Estimates, from a fitted model

For each compound: ML-estimated second-order elastic constant C11 [GPa]; ML-estimated formation enthalpy per atom [eV/atom]; ML-estimated average atomic volume [Å^3]; ML-estimated Debye temperature [K]; ML-estimated bulk modulus [gigapascals]
SrBr0.9Cl0.1F: 90 -3.42 21.5 260 51
Tm2Si3Na6O12: 130 -2.97 13.05 470 78
DyH3Rh2O6: 250 -1.64 9.37 420 141
Ti0.45Ni1.55: 300 -0.42 11.57 460 193
Fe0.15Os0.85: 634 0.01 13.70 450 373
Mo0.8Os0.2: 470 0.01 15.27 410 296
Mg3Al2Si3: 120 -0.13 19.11 470 64
Mg0.98Fe0.02O2H2: 160 -1.90 8.13 580 42.1
Ti0.29V0.71: 170 -0.02 14.96 320 140
PRh: 310 -0.71 13.83 410 192
LaCo2B2C: 280 -0.44 11.78 490 174
CsAuF4: 30 -1.88 20.1 140 17.7
LaRh2Ge2: 200 -0.92 18.39 310 115
CdBrF: 90 -1.73 20.4 200 40.4
NaCsCl2 (Fm-3m): 38 -2.21 30.7 190 19.1
Ag0.99Au0.01: 130 0.00 17.05 220 104
Na2CdSn0.5Ge0.5: 48 -0.22 26.2 210 29.0
CaP2: 90 -0.87 20.9 400 50
RbErCuCl6: 31 -1.92 27.0 170 17.8
NdSeI (P4/nmm): 58 -1.96 34.0 170 30.4
SrMg4F10 (I4/m): 130 -3.94 12.08 500 80
NbPd: 300 -0.32 15.95 340 198
FeCoRh: 230 -0.11 12.71 360 186
Zn0.74Fe0.18Mg0.08Al1.94Cr0.05O4: 290 -3.04 9.62 740 210
SSn6O8: 78 -1.58 16.81 270 40.8
ZnMg2O4: 240 -2.36 10.29 620 151
Be0.96Zn0.04: 280 -0.03 8.45 1200 111
Fe2.475Mn0.825Mg: 150 0.01 13.82 400 98
TaB12: 470 -0.16 7.54 860 254
HoB2NMo2: 430 -0.83 11.99 500 229
TaInCu6: 210 -0.03 13.54 300 143
ScTl2: 90 -0.33 23.5 180 62